Machine-learned estimates follow: all values approximate what the named method would give, and none is a calculation or measurement. Some random noise has been added.

In the ML-predicted r2SCAN description of the S interstitial where ReSi (relaxed from COD 4124670) meets SiGe(001) (remark: an idealized interface), the segregation energy (final minus initial energy as the dopant leaves the semiconductor interior for the best interface site) is -3.4 eV.
The predicted pair binding energy (neutral pair from neutral constituents, positive if bound) for the Co_{C}–Ca_{C} center in C (Fd3̄m), using ML-predicted HSE06, is 1.1 eV.
The table lists the ML-predicted r2SCAN segregation energy (energy change on moving the dopant from inside the semiconductor to its most stable interface site) for Ga on a host lattice site located at the Si(001)/VN boundary (remark: an idealized interface) as -0.9 eV.
For Cu_i-Mg_B in cubic BAs (F-43m), ML-predicted HSE06 gives the pair binding energy (neutral defects, > 0 is attractive) as about 2.9 eV.
Q: What is the ML-predicted HSE06 binding energy (positive if they attract) (between neutral defects) for a complex of Li at a substitutional site and vanadium at a substitutional site in Si (elemental silicon)? A: about 3.1 eV.
The ML-predicted r2SCAN prediction for the relaxed adhesion energy (work per area to split the interface, minimized over which surface keeps the impurity) of TaN-terminated TaN(11-21) (ε-TaN structure) covered first with 10.7 atoms of Zr per square nanometre and then with Sb(0001) (remark: not checked against measurements) is 2.6 J/m².
We report the ML-predicted r2SCAN+rVV10 relaxed work of separation (impurity left on the energetically preferred surface) for Sn(100) deposited over N at an areal density of 3.3 nm^-2 on ZnWO4(010) (wolframite structure) (remark: this method failed a lab check: a work of adhesion's change between two substrates) as 0.80 J/m².
For the relaxed work of separation (cost per unit area of detaching the film, with the impurity on the more favourable face) for an overlayer of Li(110) on AlN(11-20) (wurtzite structure) with an amount of N equivalent to 1/4 ML at the buried interface (remark: not checked against measurements), the ML-predicted r2SCAN value is about 1.9 J/m².
